Se$_2$Co$_2$SnSi (P4mm) was studied in ML-r2SCAN, where its estimated bandgap energy equals 0.0 eV. rhombohedral Sb(0001)/tetragonal RbN$_3$(100) was studied in ML-r2SCAN+rVV10 with HSE06 band edges (remark: this method failed a lab check), where its electron injection barrier equals 3.3 eV. Cmcm NbB(010) on P63mc ZnS(10-10) [4H polytype] was studied in ML-r2SCAN+rVV10 with HSE06 band edges (remark: this method failed a lab check), where its electron injection barrier equals 1.2 eV. Within ML-r2SCAN, a NiZr gate electrode on a-HfO$_2$ (remark: a learned potential made the glass; this method failed a lab check) is found to have a Φ$_m$,eff of 3.6 eV. Within ML-r2SCAN, Rb$_3$GdMgHfO$_6$ (C2) (remark: without LO-TO splitting) is found to have a maximum zone-center phonon frequency (no LO-TO splitting) of 592 cm-1. Within ML-r2SCAN, the (10-11) surface of NaLa2S3 (P-31m) is found to have a surface energy of 0.6 J m-2. Within ML-r2SCAN, ZrTi2Ga (P4/mmm) is found to have an estimated bandgap energy of 0.0 eV. Within ML-HSE06, amorphous La$_{0.48}$Mg$_{0.27}$Y$_{0.25}$O$_{1.027}$N$_{0.225}$ (remark: a learned potential made the glass) is found to have an estimated bandgap with tail states of 3.3 eV. Within ML-r2SCAN, amorphous Sb$_{32}$S$_{32}$Nb$_{16}$Se$_{20}$ (remark: a learned potential made the glass) is found to have a static k value of 24. LiTa6TiO3 (Cmme) was studied in ML-r2SCAN, where its K$_0$ equals 193 GPa. PtAlRuO$_6$ (Cm) was studied in ML-r2SCAN, where its plasma frequency ω$_p$ equals 0.7 eV. Within an ML model of a dielectric-dependent hybrid + SOC, β-Al$_{0.75}$In$_{0.5}$Ga$_{0.75}$O$_3$/β-AlIn$_{0.5}$Ga$_{0.5}$O$_3$ on β-Al$_{1.25}$In$_{0.25}$Ga$_{0.5}$O$_3$(001) (remark: this method failed a lab check) is found to have an E$_v$(β-Al$_{0.75}$In$_{0.5}$Ga$_{0.75}$O$_3$) - E$_v$(β-AlIn$_{0.5}$Ga$_{0.5}$O$_3$) of 0.1 eV.